Output of a DFT surrogate for known or invented materials

1. Sc4PdAu3 (P4/mmm): ML-r²SCAN Drude plasma frequency 5.62 eV
2. LiVP2S6 (P2/c): ML-r2SCAN+rVV10 (remark: without LO-TO splitting) top zone-centre optical mode 629 cm^-1
3. TlAlO2(OH)2 (Pc), native aluminum interstitial, growth conditions giving the lowest defect formation energy: ML-r2SCAN with HSE06 band edges (remark: further charges may be stable) formation energy for EF in the middle of the band gap 3.26 eV
4. La0.5Bi0.5Al0.5Lu0.5O3/CaSnO3 on SrZr0.25Ti0.75O3(001): an ML model of a dielectric-dependent hybrid + SOC (remark: this method failed a lab check) CBM of the second layer relative to the first layer -0.47 eV
5. spinel ZnFeCrO4 (Imma): ML-r2SCAN+U bulk elastic modulus 190 GPa
6. La2Rh5BeAs2 (P4/mbm): ML-r²SCAN predicted energy gap 0.00 eV
7. AlRu on amorphous SiO2: ML-r²SCAN (remark: a learned potential made the glass; this method failed a lab check) effective work function of the metal on the dielectric 4.03 eV
8. CaAc3Sc2InO10 (C2): ML-r²SCAN effective mass of holes 2.01 mₑ
9. a-LaOxNy (N/(N+O) = 0.45): ML-r2SCAN+rVV10 (remark: a learned potential made the glass) elastic modulus (E) 64 GPa
10. MgZn3Te4 (P-43m): ML-GW (G0W0@r2SCAN) predicted energy gap 2.74 eV
11. Be solute in Cu at 650 K: ML-r²SCAN Gibbs free energy of grain boundary segregation -0.40 eV
12. CsNaZn3O4 (Cm): ML-r²SCAN bulk elastic modulus 86 GPa